At the ML-r2SCAN+rVV10 level, Ag<sub>2</sub>AlNbTe<sub>6</sub>Y (P2) shows a plasma frequency of 1.10 eV.
At the ML-HSE level, an O-site vacancy in O<sub>3</sub>SnZn (R-3) (remark: further charges may be stable) shows a transition level ε(0/−1) measured from the VBM of 3.72 eV.
According to ML-r²SCAN, C<sub>36</sub>CrSi<sub>35</sub> (P3m1) has a K<sub>0</sub> of 227 GPa.
At the ML-r²SCAN level, Fe6BAs2 (P-62m) shows a plasma frequency of 2.76 eV.
At the ML model of the study of adsorption in HSE06+D4 (starting from r2SCAN's structures) level, the Fe<sub>3</sub>Ge<sub>4</sub>Mn(10-17) surface (R3) shows a CH<sub>3</sub> adsorption energy (HSE06+D4) of 0.49 eV.
At the ML-r2SCAN with HSE06 band edges level, an In-on-Rh antisite in ordered SrIn<sub>2.5</sub>Ga<sub>1.5</sub>Rh<sub>5</sub>O<sub>10</sub> (P1) (remark: further charges may be stable) shows a transition level ε(+1/0) measured from the VBM of 0.66 eV.
At the ML-r2SCAN with HSE06 band edges level, Te on Sb's site in Li3SbO4 (P2/c) (remark: further charges may be stable) shows a transition level ε(+1/0) measured from the VBM of 3.89 eV.
At the ML-r2SCAN+rVV10 level, amorphous Sn72Ga12Zn10In6 oxide (remark: a learned potential made the glass) shows a gravimetric density of 6.43 g/cm³.
According to ML-r²SCAN, Ir<sub>58</sub>Co<sub>7</sub>B<sub>35</sub> glass (at.%) (remark: a learned potential made the glass; the modulus is about 15% above a fully relaxed glass's) has an elastic modulus of 180 GPa.
At the ML-HSE06 with spin–orbit coupling level, In0.8125Al0.1875P/Ge on ZnTe(001) (remark: this method failed a lab check) shows a valence-band edge of the first layer above that of the second layer of -1.02 eV.
According to ML-r²SCAN, tungsten in aluminum at 750 K has a Gibbs free energy of grain boundary segregation of -0.35 eV.
At the ML-r2SCAN with HSE06 band edges level, the PdIn/O-terminated diamond(110) interface (remark: this method failed a lab check) shows a Schottky barrier Φ<sub>n</sub> of 3.70 eV.
At the ML-r2SCANh level, Rb6La2Ti7O20 (P-3) shows an ion-clamped dielectric constant of 3.63.
At the ML-r²SCAN level, Bi2GeO5 (P-1) shows an elastic shear modulus of 33.3 GPa.
According to ML-r²SCAN, Ba3In18Bi2Au (Pmm2) has a plasma frequency of 3.65 eV.
At the ML-r²SCAN level, Co<sub>2</sub>Ir<sub>3</sub>Pd<sub>3</sub>Pt<sub>2</sub> (P3m1) shows an E<sub>form</sub> of 0.02 eV atom⁻¹.
According to ML-r²SCAN, SnO<sub>2</sub>–Ga<sub>2</sub>O<sub>3</sub>–In<sub>2</sub>O<sub>3</sub> glass (75 mol% SnO<sub>2</sub>, 17.5 mol% Ga<sub>2</sub>O<sub>3</sub>, 7.5 mol% In<sub>2</sub>O<sub>3</sub>) (remark: a learned potential made the glass) has an ε<sub>s</sub> of 14.1.
At the ML-r²SCAN level, a neutral Mn vacancy in LaMn12C6 (R-3m) (Mn-rich) shows a formation enthalpy of 1.42 eV.
According to ML-r2SCAN+rVV10, the interface between Be(0001) and trigonal boria-structured B<sub>2</sub>O<sub>3</sub>(01−11) (remark: this method failed a lab check) has a work of separation W<sub>sep</sub> of 0.19 J/m².
According to ML-r²SCAN, the Cr–Pt exchange defect in CrOPt<sub>3</sub> (P6<sub>3</sub>/mmc) (charge: 0) has an E<sub>f</sub> (close antisite pair) of 1.64 eV.
According to ML-r2SCAN, from the Fermi surface, AsCoMnRuSr<sub>4</sub> (P1) has an average plasma frequency ω<sub>p</sub> of 1.37 eV.
At the ML-r²SCAN level, Sc and Y on each other's sites in Y4Sc2O9 (P21/c) (charge: 0) shows an E<sub>f</sub> (close antisite pair) of 0.21 eV.
According to ML-r2SCAN, quasi-harmonic to first order, Ba<sub>2</sub>Ca<sub>7</sub>O<sub>11</sub>Te (P-62c) has a mean linear thermal expansion coefficient at room temperature from r2SCAN of 13.4 ppm/K.
At the ML-r2SCAN+rVV10 level, Sb<sub>5</sub>Sc<sub>4</sub>Y (P-3) shows an elastic shear modulus of 40.6 GPa.